Approximate values from a learned model (not first-principles results)

ML-r2SCAN+rVV10 with HSE06 band edges run on TiO₂(112) [I4₁/amd]/TeO₃(0001) [R-3c] heterojunction finished: valence-band edge of TiO₂ above that of TeO₃ = 0.7 eV
ML-r2SCAN+rVV10 with HSE06 band edges run on SiGe(110) [F-43m]/KCl(110) [Fm-3m] heterojunction finished: valence-band edge of SiGe above that of KCl = 4.3 eV
ML-r2SCAN+rVV10 with HSE06 band edges run on CaI₂(0001) [P-3m1]/HfO₂(001) [P4₂/nmc] heterojunction finished: valence-band edge of CaI₂ above that of HfO₂ = 2.0 eV
ML-r2SCAN+rVV10 with HSE06 band edges run on Si(100) [Fd-3m]/SrAu₂O₄(100) [I4₁/a] heterojunction finished: valence-band edge of Si above that of SrAu₂O₄ = 1.7 eV
ML-r2SCAN+rVV10 with HSE06 band edges run on CaGeN₂(001) [I-42d]/LaYO₃(100) [Pnma] heterojunction finished: valence-band edge of CaGeN₂ above that of LaYO₃ = 1.8 eV
ML-r2SCAN+rVV10 with HSE06 band edges run on As₂Te₃(100) [C2/m]/ScNiSb(110) [F-43m] heterojunction finished: valence-band edge of As₂Te₃ above that of ScNiSb = -0.5 eV
ML-r2SCAN+rVV10 with HSE06 band edges run on MgGeN₂(010) [Pna2₁]/ScF₃(110) [Pm-3m] heterojunction finished: valence-band edge of MgGeN₂ above that of ScF₃ = 3.9 eV
ML-r2SCAN+rVV10 with HSE06 band edges run on CaNb₂O₆(100) [Pbcn]/GeSe(100) [Pnma] heterojunction finished: valence-band edge of CaNb₂O₆ above that of GeSe = -1.7 eV
ML-r2SCAN+rVV10 with HSE06 band edges run on Hf₂N₂S(0001) [P-3m1]/ZnO(0001)A [P6₃mc] heterojunction, lattice match 2 finished: valence-band edge of Hf₂N₂S above that of ZnO = 1.8 eV
ML-r2SCAN+rVV10 with HSE06 band edges run on Sc₂Si₂O₇(110) [C2/m]/PbBr₂(101) [Pnma] heterojunction, lattice match 2 finished: valence-band edge of Sc₂Si₂O₇ above that of PbBr₂ = -1.3 eV
ML-r2SCAN+rVV10 with HSE06 band edges run on CaF₂(110) [Fm-3m]/AlP(100) [F-43m] heterojunction finished: valence-band edge of CaF₂ above that of AlP = -5.7 eV
ML-r2SCAN+rVV10 with HSE06 band edges run on WSe₂(0001) [P6₃/mmc]/As₂O₅(100) [P2₁2₁2₁] heterojunction finished: valence-band edge of WSe₂ above that of As₂O₅ = 3.5 eV
ML-r2SCAN+rVV10 with HSE06 band edges run on ZrSe₃(001) [P2₁/m]/BaF₂(110) [Fm-3m] heterojunction finished: valence-band edge of ZrSe₃ above that of BaF₂ = 2.6 eV
ML-r2SCAN+rVV10 with HSE06 band edges run on MnF₂(110) [P4₂/mnm]/HfO₂(101) [P4₂/nmc] heterojunction finished: valence-band edge of MnF₂ above that of HfO₂ = 1.5 eV
ML-r2SCAN+rVV10 with HSE06 band edges run on F-43m ZnSe(110) on P-4m2 HgCdTe2(001) [zincblende (100)] finished: valence-band edge of ZnSe above that of HgCdTe₂ = -1.0 eV
ML-r2SCAN+rVV10 with HSE06 band edges run on CsAu(110) [Pm-3m]/Si₂CN₄(100) [Aea2] heterojunction finished: valence-band edge of CsAu above that of Si₂CN₄ = 2.1 eV
ML-r2SCAN+rVV10 with HSE06 band edges run on F-43m BAs(110) on Imma Zn2SnO4(001) [spinel (100)] finished: valence-band edge of BAs above that of Zn₂SnO₄ = 2.4 eV
ML-r2SCAN+rVV10 with HSE06 band edges run on PbTiO₃(100) [P4mm]/KZnF₃(100) [Pm-3m] heterojunction finished: valence-band edge of PbTiO₃ above that of KZnF₃ = 2.6 eV
ML-r2SCAN+rVV10 with HSE06 band edges run on BaAgSb(10-12) [P6₃/mmc]/LaSeF(001) [P4/nmm] heterojunction finished: valence-band edge of BaAgSb above that of LaSeF = 2.3 eV
ML-r2SCAN+rVV10 with HSE06 band edges run on TbAsO₄(110) [I4₁/amd]/BeO(10-10) [P6₃mc] heterojunction (remark: 4f levels left out) finished: valence-band edge of TbAsO₄ above that of BeO = -0.8 eV
ML-r2SCAN+rVV10 with HSE06 band edges run on Ca₃Ti₂O₇(100) [Cmc2₁]/GaAs(100) [F-43m] heterojunction, lattice match 2 finished: valence-band edge of Ca₃Ti₂O₇ above that of GaAs = -3.3 eV
ML-r2SCAN+rVV10 with HSE06 band edges run on LiO(0001) [P6₃/mmc]/SrAgP(10-12) [P6₃/mmc] heterojunction finished: valence-band edge of LiO above that of SrAgP = -2.4 eV
ML-r2SCAN+rVV10 with HSE06 band edges run on GdTaO₄(001) [P2/c]/CF₂(100) [P2₁2₁2₁] heterojunction (remark: 4f levels left out) finished: valence-band edge of GdTaO₄ above that of CF₂ = 0.3 eV
ML-r2SCAN+rVV10 with HSE06 band edges run on ZnO(0001)A [P6₃mc]/AlGa₃N₄(010) [Cm] [wurtzite (11-20)] heterojunction finished: valence-band edge of ZnO above that of AlGa₃N₄ = -0.4 eV